# Surrogate-model predictions for materials that may not exist (not calculations)

[ML-r2SCAN meta-GGA] monoclinic Ti2Hf3O3 (space group #12): shear modulus = 105 GPa
[ML-r2SCAN meta-GGA] tetragonal calcium titanate (space group #121): mean linear thermal expansion at 300 K = 10.6 ppm/K
[ML-r2SCAN+rVV10] BiOCl monolayer on a NiTe2 electrode: unrelaxed work of separation = 0.23 J/m²
[ML-r2SCAN meta-GGA] tetragonal TbIrSi5 (space group #123): shear modulus = 62 GPa
[ML-HSE06+SOC] AlGaSb (Al fraction 0.75)/ZnTe (substrate: GaSb(001)) (remark: this method failed a lab check): hole barrier from the first layer into the second = 0.46 eV
[ML-r2SCAN meta-GGA] BaSi on AlN(000-1): interface energy = 1.68 J/m²
[ML-r2SCAN meta-GGA] Rh2Sn on α-Ga2O3(0001): interface energy = 1.44 J/m²
[ML-r2SCAN meta-GGA] monoclinic CaIO4 (space group #13): shear modulus = 37.5 GPa